* Ta₅I₁₁ (tantalum iodide) (No. 6), (011) facet: ML-DFT (r2SCAN) surface energy per unit area 0.04 J m-2
* Cd₂Ge₂As₃P (No. 5), substitutional Sm on the Cd site (SmCd): ML-r2SCAN+rVV10 with HSE06 band edges (remark: further charges may be stable; 4f levels left out) (+/0) CTL above the VBM 0.79 eV
* Nb₃Si (niobium silicide) (No. 223), (210) facet: ML-DFT-PBEsol surface energy per unit area 2.36 J m-2
* Rb₅AgP₂ (rubidium silver phosphide) (No. 166): ML-r2SCAN+rVV10 hole effective mass mh* 2.29 m₀
* amorphous Si-Mg-O-N (cation ratio Si:Mg = 64:36, N/(N+O) = 0.2): ML-r2SCAN+rVV10 (remark: a learned potential made the glass) Young's modulus 113 GPa
* Mg₃CaSe₄ (magnesium calcium selenide) (No. 65), T = 300 K: ML-r2SCAN+rVV10 lattice thermal conductivity κl in the absence of isotopic disorder 5.1 W/m-K
* CsBaAu₂Si₂ (cesium barium gold silicide) (No. 164): ML-r2SCAN+rVV10 heat of formation -0.45 eV atom⁻¹
* Sc₆Hg₂N (scandium mercury nitride) (No. 225), (110) facet: ML-DFT (r2SCAN) workfunction 3.34 eV
* amorphous Zr61Ta33Ca6 oxide: ML-r2SCAN with HSE06's shift (remark: a learned potential made the glass; this method failed a lab check) estimated Tauc optical gap 4.89 eV
* Ru-Zn-Al compound Ru₂ZnAl (No. 123), (101) facet: ML-r2SCAN+rVV10 workfunction 4.59 eV
* Li5H11KO8Se (P21): ML-r2SCAN+rVV10 hole effective mass mh* 17.3 m₀
* Co4Ni2B2Sb2As2Se17 (Pmm2): ML-r2SCAN+rVV10 heat of formation -0.26 eV atom⁻¹
* Mo(110)/SnS monolayer contact: ML-r2SCAN+rVV10 unrelaxed work of separation W_sep 3.93 J m-2
* hexagonal MoP(0001) covered by body-centered cubic Na(110), coincidence cell 2: ML-r2SCAN+rVV10 (remark: this method failed a lab check) W_sep 1.61 J m-2
* K₆CdF₈ (potassium cadmium fluoride) (No. 225), vacant F site (VF): ML-r2SCAN with HSE06 band edges (remark: further charges may be stable) (0/−) CTL above the VBM 5.91 eV
* Al2S3 (R-3c), (11-20) surface: ML-RPBE DFT (RPBE) adsorption energy for H* 0.98 eV